# ML estimates for possibly hypothetical materials

We ran ML-DFT-r2SCAN on tetragonal MgIn2W4O8 [No. 83] and found that its estimated band-gap energy is 0.5 eV.
We ran ML-r2SCAN+rVV10 on Sr2BeTeS6 [P-1] and found that its estimated band-gap energy is 1.2 eV.